Calculated results with some random noise added

## hafnon, HfSiO4, complex of one Si atom in place of a host Hf atom and a single P atom replacing Si at nearest-neighbour separation
approximate HSE06 results
E_C − ε(+1/0): 2.5 eV